{"formula": "MoMgBa4O8", "sg": "#65", "xc": "ML-DFT-r2SCAN", "B_0 [GPa]": 99}
{"formula": "Y6Ge2N", "sg": "#225", "case": "(1 0 0) surface plane", "xc": "ML-DFT-r2SCAN", "surface energy [J/m²]": 0.90}
{"formula": "ZnCs2OF2", "sg": "#63", "xc": "ML-DFT-HSE06", "predicted electronic band gap [eV]": 4.10}
{"formula": "ZrAg2Rb2Se2S2", "sg": "#5", "xc": "ML-r2SCAN+rVV10", "electron band mass [m_e]": 0.42}
{"formula": "Bi2V3YLa12Se6", "sg": "#217", "xc": "ML-r2SCAN+rVV10", "plasma frequency ω_p [eV]": 1.20}
{"formula": "NbAs (niobium monoarsenide)", "sg": "#109", "case": "V_As^{×}, As-rich", "xc": "ML-DFT-r2SCAN", "formation enthalpy [eV]": 4.38}
{"formula": "PdSn6Ga2Al2La8", "sg": "#194", "xc": "ML-DFT-r2SCAN", "B_0 [GPa]": 61}
{"formula": "Ti3Ac2K2O10", "sg": "#139", "case": "(1 1 2) surface plane", "xc": "ML-DFT-r2SCAN", "surface energy [J/m²]": 1.04}
{"formula": "B solute in Ta at 900 K", "xc": "ML-DFT-r2SCAN", "ΔG_seg at grain boundaries [eV]": -2.53}
{"formula": "Sb(0001)/Cu2HgSiS4(010) interface", "xc": "ML-r2SCAN+rVV10 with HSE06 band edges", "remark": "this method failed a lab check", "φ_Bn [eV]": 0.41}
{"formula": "PrCd(110)/La2TiO5(010) interface", "xc": "ML-r2SCAN+rVV10 with HSE06 band edges", "remark": "this method failed a lab check; 4f levels left out", "φ_Bn [eV]": 0.63}
{"formula": "Ni2ZrYP2", "sg": "#194", "xc": "ML-r2SCAN+rVV10", "B_0 [GPa]": 158}
{"formula": "Nb3C", "sg": "#62", "case": "V_Nb^{×}, Nb-rich", "xc": "ML-DFT-r2SCAN", "formation enthalpy [eV]": 3.76}
{"formula": "AuCuPdLa", "sg": "#160", "xc": "ML-DFT-r2SCAN", "elastic shear modulus [GPa]": 28.6}
{"formula": "junction between GaAs1−xSbx (x = 0.5) and Al0.9375Ga0.0625As0.5Sb0.5 grown on InAs(110)", "xc": "ML-HSE06+SOC", "remark": "this method failed a lab check", "band offset CBM(Al0.9375Ga0.0625As0.5Sb0.5) − CBM(GaAs0.5Sb0.5) [eV]": 0.81}
{"formula": "melt-quenched amorphous In–Zn–Sn–Al–O (19.6 at.% In, 7.6 at.% Zn, 7.2 at.% Sn, 5.6 at.% Al and 59.9 at.% O)", "xc": "ML-DFT-r2SCAN", "remark": "a learned potential made the glass", "static dielectric constant": 14.6}